Surrogate-model predictions

CdCl2 (0001) [R-3m] on SrGeTeO6 (0001) [P312] was studied in ML-r2SCAN+rVV10, where its work of separation equals 0.3 J/m².
Within ML-r2SCAN+rVV10, IrGe (001) [Pnma] on Pr2O3 (01-11) [P-3m1] (remark: this method failed a lab check: work of separation) is found to have a work of separation of 1.45 J/m².
Within ML-r2SCAN+rVV10, P42/mnm IrO2(110) on P42/mnm CoGa3(001) is found to have a work of separation of 2.91 J/m².
Within ML-r2SCAN+rVV10, Fm-3m LaSb(100) on P-4m2 AlInP2(001) [zincblende (100)] (remark: this method failed a lab check: work of separation) is found to have a work of separation of 0.88 J/m².
Within ML-r2SCAN+rVV10, Fm-3m Pt(110) on I4/mcm KN3(100) (remark: this method failed a lab check: work of separation) is found to have a work of separation of 0.93 J/m².
Within ML-r2SCAN+rVV10, Ba2BiSbO6 (11-20) [R-3] on LaYO3 (100) [Pnma] is found to have a work of separation of 2.03 J/m².
P21/m HfSe3(001) on P63/mmc LaSeF(10-10) was studied in ML-r2SCAN+rVV10, where its work of separation equals 0.26 J/m².
PtAl (100) [P213] on NiMnSb (111) [F-43m] was studied in ML-r2SCAN+rVV10, where its work of separation equals 3.03 J/m².